formula; symmetry; system; method; remark; (1+/0) thermodynamic transition level above the valence band edge [eV]
GaInO3; P63/mmc; F incorporated on the O sublattice (F_{O}); ML-r2SCAN with HSE06 band edges; further charges may be stable; 3.3
CdSe; P63mc; Dy incorporated on the Cd sublattice (Dy_{Cd}); ML-r2SCAN+rVV10 with HSE06 band edges; "further charges may be stable; 4f levels left out"; 1.6
LaInS3; Pnma; interstitial S; ML-HSE06 hybrid DFT; further charges may be stable; 0.7
ZnBeGe2As4; I-4; Cu incorporated on the Zn sublattice (Cu_{Zn}); ML-r2SCAN with HSE06 band edges; further charges may be stable; 0.0
Hf2SeS3; P-3m1; Se on Hf's site; ML-HSE06 hybrid DFT; further charges may be stable; 0.3
GeSe2O6; Pa-3; Al incorporated on the Ge sublattice (Al_{Ge}); ML-DD-RSH-CAM; further charges may be stable; 1.2
MgBe2C6O6N6; R-3; S incorporated on the N sublattice (S_{N}); ML-r2SCAN with HSE06 band edges; further charges may be stable; 3.7
CaTiSiO5; C2/c; interstitial H; ML-r2SCAN with HSE06 band edges; further charges may be stable; 4.0
AgLa2LiTe4; P-4; vacant Te site (Va_{Te}); ML-r2SCAN+rVV10 with HSE06 band edges; further charges may be stable; 1.2
VLi2Ba2GeN5; Cc; O incorporated on the N sublattice (O_{N}); ML-r2SCAN with HSE06 band edges; further charges may be stable; 2.4
ZnHg3S4; P-43m; H in an interstitial position (H_{i}); ML-r2SCAN+rVV10 with HSE06 band edges; further charges may be stable; 1.0
GeS2; Fdd2; Ni on Ge's site; ML-r2SCAN+rVV10 with HSE06 band edges; further charges may be stable; 0.5
SnPtZn2O6; P21/c; Sb incorporated on the Sn sublattice (Sb_{Sn}); ML-HSE06 hybrid DFT; further charges may be stable; 2.5
AlSiSe3; P-31m; Cl incorporated on the Se sublattice (Cl_{Se}); ML-r2SCAN with HSE06 band edges; further charges may be stable; 2.0
orthorhombic SnCa2; -; H in an interstitial position (H_{i}); ML-HSE06 hybrid DFT; further charges may be stable; 0.1
K3Sb; Fm-3m; Al incorporated on the Sb sublattice (Al_{Sb}); ML-r2SCAN+rVV10 with HSE06 band edges; further charges may be stable; 0.6
ErLiCs2Cl6; Fm-3m; antisite Er on the Li sublattice (Er_{Li}); ML-r2SCAN+rVV10 with HSE06 band edges; "further charges may be stable; 4f levels left out"; 5.8
CsBaNaPu2O7; Pm; O vacancy; ML-DD-RSH-CAM; further charges may be stable; 3.1
CeLa2Cs2O6; C2/m; vacant La site (Va_{La}); ML-HSE06 hybrid DFT; further charges may be stable; 1.2
HfBa3F10; Cmcm; native Hf interstitial (Hf_{i}); ML-r2SCAN with HSE06 band edges; further charges may be stable; 7.7
MgSnLa2O6; R-3; N incorporated on the O sublattice (N_{O}); ML-DD-RSH-CAM; further charges may be stable; 2.4
MgSr2Si2O7; C2/c; N incorporated on the O sublattice (N_{O}); ML-HSE06 hybrid DFT; further charges may be stable; 0.9
MgGdAsO; P4/nmm; antisite As on the O sublattice (As_{O}); ML-DD-RSH-CAM; further charges may be stable; 1.2
Ca3SiO; Imma; La incorporated on the Ca sublattice (La_{Ca}); ML-r2SCAN with HSE06 band edges; further charges may be stable; 0.6